Properties predicted by machine learning for known or invented materials (not calculations).

ML-r2SCAN meta-GGA run on paraelectric cesium dihydrogen phosphate finished: average electron effective mass = 0.5 m_0
ML-r2SCAN with HSE06 band edges run on gallium lanthanum oxide GaLaO4 [P-1, #2], La antisite on the Ga site (LaGa) (remark: further charges may be stable) finished: charge-state transition level (0/+) referenced to the VBM = 1.3 eV